Approximate values from a learned model for real and hypothetical materials.

With ML-r2SCAN, we obtain for an amorphous SiO2/HfO2 gate stack with 75% Nd–25% Nb oxide dipole layer (remark: a learned potential made the glass; this method failed a lab check; the HfO2 is largely crystalline) a threshold voltage shift ΔVth of -0.431 V.